Values estimated by a neural network for real and hypothetical materials

We ran ML-HSE06 hybrid DFT on the (100) Mg₅Se₂Te₃ surface in #119 (from the bulk band edges) and found that its ionization energy is 6.25 eV.